## magnesium(0001)/Zr-terminated orthorhombic perovskite-type strontium zirconate (010) stack
ML-r2SCAN+rVV10 results
remark: this method failed a lab check
ideal work of separation: 0.86 J m-2

## CoTc on amorphous SiO2
ML-r2SCAN meta-GGA results
remark: a learned potential made the glass; this method failed a lab check
eWF: 4.28 eV